Surrogate-model predictions

m-HfO2, interstitial nitrogen beside interstitial copper
functional: ML-HSE06
energy lowering upon pairing, Cu_i(+2) + N_i(+1) → Cu_i–N_i(+3): -0.03 eV

SiC, Ni_Si–V_Si complex [+2], 4H
functional: ML-predicted r2SCAN
kinetic barrier to long-range diffusion: 5.08 eV